A fitted model's guesses for materials that may not exist (not first-principles results):

CaGe2 in contact with β-Ga2O3(001) was studied in ML-r2SCAN with HSE06 band edges (remark: this method failed a lab check), where its n-type SBH equals 0.05 eV.

YAg on diamond(111) was studied in ML-r2SCAN with HSE06 band edges (remark: this method failed a lab check), where its n-type SBH equals 4.18 eV.

Within ML-r2SCAN with HSE06 band edges, WIr3 in contact with InGaP2(001) (remark: this method failed a lab check) is found to have an n-type SBH of 0.77 eV.

Within ML-r2SCAN with HSE06 band edges, PdGa5 in contact with GaN(10-10) (remark: this method failed a lab check) is found to have an n-type SBH of 1.08 eV.

Within ML-r2SCAN with HSE06 band edges, PdCu3 in contact with 4H-SiC(000-1) (remark: this method failed a lab check) is found to have an n-type SBH of 1.27 eV.

Mo2B on AlN(000-1) was studied in ML-r2SCAN with HSE06 band edges (remark: this method failed a lab check), where its n-type SBH equals 2.32 eV.

Ru on 4H-SiC(0001) was studied in ML-r2SCAN with HSE06 band edges (remark: this method failed a lab check), where its n-type SBH equals 1.93 eV.

Within ML-r2SCAN with HSE06 band edges, Ni3Si on InGaAs2(110) (remark: this method failed a lab check) is found to have an n-type SBH of -0.13 eV.

Yb3Si5 on ZnO(0001) was studied in ML-r2SCAN with HSE06 band edges (remark: this method failed a lab check), where its n-type SBH equals -0.58 eV.

Within ML-r2SCAN with HSE06 band edges, GdSi on c-BN(001) (remark: this method failed a lab check; 4f levels left out) is found to have an n-type SBH of 3.34 eV.

Within ML-r2SCAN with HSE06 band edges, TaPd2 in contact with Si(001) (remark: this method failed a lab check) is found to have an n-type SBH of 0.57 eV.

Nb in contact with F-terminated diamond(110) was studied in ML-r2SCAN with HSE06 band edges (remark: this method failed a lab check), where its n-type SBH equals 0.96 eV.